According to ML-r²SCAN+rVV10 with HSE06 band edges, MgSe(100) [Fm$\bar{3}$m] deposited on GaS(0001) [P6$_{3}$/mmc] has a valence offset (film less substrate) of 0.7 eV.

According to ML-r²SCAN+rVV10 with HSE06 band edges, Fm-3m CaF2(111) on R-3 CaPdF6(01-12) has a valence offset (film less substrate) of 0.2 eV.

According to ML-r²SCAN+rVV10 with HSE06 band edges, Sb$_{2}$Se$_{3}$(100) [Pnma] deposited on La$_{2}$O$_{2}$Te(101) [I4/mmm] has a valence offset (film less substrate) of -1.2 eV.

At the ML-r²SCAN+rVV10 with HSE06 band edges level, Cu$_{3}$VS$_{4}$(110) [P$\bar{4}$3m] deposited on MoO$_{3}$(100) [Pnma], coincidence cell 2 shows a valence offset (film less substrate) of 2.5 eV.

According to ML-r²SCAN+rVV10 with HSE06 band edges, LiZnP(110) [F$\bar{4}$3m] deposited on Ag$_{2}$SO$_{4}$(011) [Fddd] has a valence offset (film less substrate) of 2.2 eV.

At the ML-r²SCAN+rVV10 with HSE06 band edges level, BiGaO$_{3}$(001) [Pcca] deposited on CdAs$_{2}$(110) [I4$_{1}$22] shows a valence offset (film less substrate) of -2.1 eV.

According to ML-r²SCAN+rVV10 with HSE06 band edges, Fd-3m CoAl2O4(111) on P21/c La2SiO5(010) has a valence offset (film less substrate) of 1.2 eV.

At the ML-r²SCAN+rVV10 with HSE06 band edges level, MgCl$_{2}$(0001) [P$\bar{3}$m1] deposited on Bi$_{2}$Sn$_{2}$O$_{7}$(110) [Fd$\bar{3}$m] shows a valence offset (film less substrate) of -2.1 eV.

At the ML-r²SCAN+rVV10 with HSE06 band edges level, F-43m AlP(110) on R-3m RbLuS2(0001) shows a valence offset (film less substrate) of -1.7 eV.

At the ML-r²SCAN+rVV10 with HSE06 band edges level, LiBr(100) [Fm$\bar{3}$m] deposited on MoTe$_{2}$(0001) [P6$_{3}$/mmc], coincidence cell 2 shows a valence offset (film less substrate) of -2.0 eV.

At the ML-r²SCAN+rVV10 with HSE06 band edges level, BN(110) [F$\bar{4}$3m] deposited on TbN(100) [Fm$\bar{3}$m] (remark: 4f levels left out) shows a valence offset (film less substrate) of -2.5 eV.

At the ML-r²SCAN+rVV10 with HSE06 band edges level, ScAlN$_{2}$(100) [Pmc2$_{1}$] [wurtzite (11-20)] deposited on BaS(100) [Fm$\bar{3}$m] shows a valence offset (film less substrate) of 0.6 eV.

According to ML-r²SCAN+rVV10 with HSE06 band edges, Fm-3m NaCl(110) on Pnma GdAlO3(100) (remark: 4f levels left out) has a valence offset (film less substrate) of -0.6 eV.

According to ML-r²SCAN+rVV10 with HSE06 band edges, SnF$_{4}$(001) [I4/mmm] deposited on Sc$_{4}$C$_{3}$(100) [I$\bar{4}$3d] has a valence offset (film less substrate) of -5.4 eV.

At the ML-r²SCAN+rVV10 with HSE06 band edges level, TlErS$_{2}$(0001) [R$\bar{3}$m] deposited on LaOF(101) [P4/nmm] (remark: 4f levels left out) shows a valence offset (film less substrate) of 2.7 eV.

According to ML-r²SCAN+rVV10 with HSE06 band edges, Cs$_{2}$HgO$_{2}$(101) [I4/mmm] deposited on TiO$_{2}$(100) [P4$_{2}$/mnm] has a valence offset (film less substrate) of 2.3 eV.

At the ML-r²SCAN+rVV10 with HSE06 band edges level, SmSI(0001) [R$\bar{3}$m] deposited on CuCl(110) [F$\bar{4}$3m] (remark: 4f levels left out) shows a valence offset (film less substrate) of -0.8 eV.

According to ML-r²SCAN+rVV10 with HSE06 band edges, Ba$_{2}$OTe(001) [P4/nmm] deposited on RhF$_{3}$(0001) [R$\bar{3}$c] has a valence offset (film less substrate) of 1.6 eV.

At the ML-r²SCAN+rVV10 with HSE06 band edges level, BP(111)B [F$\bar{4}$3m] deposited on V$_{2}$O$_{5}$(001) [P2$_{1}$/m] shows a valence offset (film less substrate) of 1.9 eV.

At the ML-r²SCAN+rVV10 with HSE06 band edges level, KZnF$_{3}$(110) [Pm$\bar{3}$m] deposited on BiO$_{2}$(100) [C2/c] shows a valence offset (film less substrate) of -2.3 eV.

At the ML-r²SCAN+rVV10 with HSE06 band edges level, MgGeO$_{3}$(11$\bar{1}$) [C2/c] deposited on LaYO$_{3}$(001) [Pnma] shows a valence offset (film less substrate) of -1.0 eV.

At the ML-r²SCAN+rVV10 with HSE06 band edges level, R-3m KSmS2(10-14) on R-3c NaNO3(10-11) (remark: 4f levels left out) shows a valence offset (film less substrate) of 2.7 eV.

At the ML-r²SCAN+rVV10 with HSE06 band edges level, F-43m SiGe(110) on P63/mmc BN(0001) shows a valence offset (film less substrate) of 1.8 eV.

At the ML-r²SCAN+rVV10 with HSE06 band edges level, Bi$_{2}$Se$_{3}$(0001) [R$\bar{3}$m] deposited on RuAl$_{2}$(101) [Fddd], coincidence cell 2 shows a valence offset (film less substrate) of -1.1 eV.